These calculated values have been blurred a little, so none is exact

wurtzite AlN in P63mc, first-neighbour pair formed by Ge substituting for Al and the Be-on-Al substitution | approximate HSE06 | binding energy (attraction positive) for Be_Al(-1) + Ge_Al(-1) → Be_Al–Ge_Al(-2) -0.2 eV
4H-SiC, Ti on Si's site next to interstitial F | approximate HSE06 | pair binding energy at total charge -1 0.69 eV
monoclinic ZrO2, nearest-neighbor pair of silicon substituting for zirconium and nitrogen at an oxygen site | approximate HSE06 | binding energy when E_F lies at mid-gap 0.44 eV
α-quartz SiO2, complex of a H_i interstitial and an extra, interstitial O atom | approximate HSE06 | stabilization energy of the pair in H_i(+1) + O_i(-2) → H_i–O_i(-1) 3.54 eV
bulk hexagonal BN, carbon replacing a nitrogen atom beside carbon substituting for boron | approximate HSE06 | binding energy of the complex formed via C_B(+1) + C_N(0) → C_B–C_N(+1) 1.14 eV
InGaZnO4 in P2/m, complex of a single H interstitial and Sn occupying one Ga site at nearest-neighbour separation, an ordered alloy | approximate HSE06 | binding energy of the neutral pair 0.19 eV
zircon-type HfSiO4, Al_Si-La_Hf pair | approximate HSE06 (remark: Al_Si–La_Hf can rearrange into a lower defect) | energy released by the reaction Al_Si(0) + La_Hf(-1) → Al_Si–La_Hf(-1) 0.29 eV